crystal & space group & theory & room-temperature resistivity [μΩ cm] \\
\hline
Ni$_{2}$MgSb & Fm$\bar{3}$m & ML-PBEsol with spin–orbit coupling & 20.7 \\